| crystal | space group | theory | mean linear thermal expansion at 300 K [ppm/K] |
|---|---|---|---|
| Ba7Se2O14 | P21 | ML-r²SCAN | 15.5 |